# Surrogate-model predictions for materials that may not exist (not first-principles results)

formula; space group; method; result
LaPdCuGa2; I-4m2; ML-r2SCAN; ħω_p 5.14 eV
Zr2Ga3IrPdRu3; I4/mmm; ML-r2SCAN; ħω_p 3.35 eV
Mg6AuAl2; P-62m; ML-r2SCAN; ħω_p 5.67 eV
Sr2ORe; Amm2; ML-r2SCAN; ħω_p 3.04 eV
CuNi4Se8; F-43m; ML-r2SCAN; Drude plasma frequency calculated with r2SCAN 2.82 eV
Fe2Pt4Cu3; C2/m; ML-r2SCAN; ħω_p 4.92 eV
MgB2Si; Pnma; ML-r²SCAN+rVV10, from the Fermi surface; average plasma frequency 2.84 eV
CaNiRhGa2; I-4m2; ML-r2SCAN; ħω_p 4.56 eV
BaPdCuGa; R3m; ML-r2SCAN; ħω_p 5.15 eV
Ti2Rh5Ir; P-4m2; ML-r2SCAN; ħω_p 5.18 eV
Ba6Pd2Au; C2/m; ML-r²SCAN+rVV10, from the Fermi surface; average plasma frequency 2.19 eV
GaBSb6N2; Cmcm; ML-r2SCAN; ħω_p 2.32 eV